Surrogate-model predictions for known or invented materials.

| compound | space group | functional | result |
|---|---|---|---|
| NbS2I | Pnma | ML-r2SCAN and r2SCAN+rVV10 | ε(0) 11.6 |
| NiSi2 (110)/1L GaTe junction | - | ML-r2SCAN+rVV10 | work of adhesion W_adh for rigid separation 0.34 J/m2 |